A fitted model's guesses for possibly hypothetical materials (not first-principles results)

formula, symmetry, functional, C12 [GPa]
Y₂Mg₂PtRhZn₂, "P4̄m2, #115", ML-r2SCAN, 57
VRh₅, "Amm2, #38", ML-r2SCAN, 173
Sc4Ni2PtPd, R-3m, ML-r2SCAN, 95
LaIr₃Ga₄, "P4/mmm, #123", ML-r2SCAN, 112